We used a machine-learned model to estimate what the named method would give for every value below; these are not calculations or measurements. Some random noise has been added.

The ML-predicted DFT-HSE06 functional places the binding energy (positive if they attract) (between neutral defects) for the chlorine–tungsten complex (Clᵢ–W_Ge) in Ge at 1.2 eV.
The short answer is that the ML-predicted DFT-HSE06 total complex binding energy (summed formation energies of the neutral constituents minus that of the neutral cluster) for the vacancy-centred Bi2C2V cluster in diamond cubic silicon is about 5.38 eV.
With the ML-predicted DFT-HSE06 functional, the interstitial detachment energy (cost of moving the added interstitial far from the cluster, all species neutral) for interstitial boron added to a single Sn2V defect in diamond-cubic germanium works out to about 4.87 eV.
Note that the ML-predicted DFT-HSE06 pair binding energy (positive = bound) for neutral defects for the Li–Li complex (Li<sub>Ge</sub>–Li<sub>i</sub>) in zincblende Si<sub>0.5</sub>Ge<sub>0.5</sub> (an ordered alloy) is 1.47 eV.
Question: For a complex of one vacancy and two Se and one B on adjoining lattice sites in Ge, what is the cluster binding energy (isolated neutral vacancy and dopants minus the neutral cluster) in ML-predicted DFT-HSE06? Answer: about 4.8 eV.
Going by ML-predicted DFT-HSE06, the E<sub>bind</sub> for neutral defects (positive = bound) for the (Ru<sub>i</sub> + N<sub>i</sub>) complex in silicon-I should be 2.0 eV.
Turning to interstitial vanadium paired with interstitial Hf in germanium (Ge), the ML-predicted DFT-HSE06 binding energy (positive if they attract) (between neutral defects) amounts to 1.5 eV.
The ML-predicted DFT-HSE06 binding energy Eb (neutral defects, > 0 is attractive) for the Zr_Ge–Br_Ge pair in zinc-blende Si₀.₅Ge₀.₅ (modeled as an ordered alloy) is about 1.3 eV.
Note on a complex of Pd at an interstitial site and a substitutional Sb atom in diamond cubic silicon (#227): binding energy (positive if they attract) (between neutral defects) with ML-predicted DFT-HSE06 is 0.7 eV.
According to ML-predicted DFT-HSE06, the stepwise interstitial binding energy for the defect in elemental silicon made by adding an extra zinc atom between lattice sites to the Be4V cluster (remark: all defects neutral) equals 2.4 eV.
[ML-predicted DFT-HSE06] The incremental binding energy (separate cluster and interstitial minus the combined complex, all neutral) for interstitial hafnium added to a single SiV defect in diamond-cubic Ge is 3.34 eV.
Based on ML-predicted DFT-HSE06, the pairing energy for neutral defects (positive = bound) for a vanadium interstitial paired with germanium-site sodium in zinc blende Si0.5Ge0.5 (alloy with ordered site occupancy) is estimated at about 2.7 eV.
The ML-predicted DFT-HSE06 data give the capture energy (drop in energy on adding one neutral interstitial to the neutral cluster) for diamond-cubic Ge (Fd-3m) containing an extra tungsten atom between lattice sites attached to a single BV defect as 4.48 eV.
ML-predicted DFT-HSE06 puts the E_b for neutral defects (energy cost of separating the pair) for the Br–vacancy pair (Br(Si)–v(Si)) in diamond cubic Si at 2.79 eV.
The ML-predicted DFT-HSE06 prediction for the pairing energy for neutral defects (energy released on pairing) of the C-W pair (Cᵢ–W_Si) in zinc-blende Si₀.₅Ge₀.₅ (ordered alloy) is about 2.7 eV.
